CaHfAs2Te2 (space group Imm2, No. 44) by ML-DFT-r2SCAN => interband ε_2 at 2 eV 10.1
Ca2Co4IrB4 (space group Fmmm) by ML-DFT-r2SCAN => interband ε_2 at 2 eV 17.9
CaPd2Ga2 (space group P4/nmm) by ML-DFT-r2SCAN => interband ε_2 at 2 eV 10.4
Ta3Al2Cr2Ag3 (space group C2/m) by ML-DFT-r2SCAN => interband ε_2 at 2 eV 25.4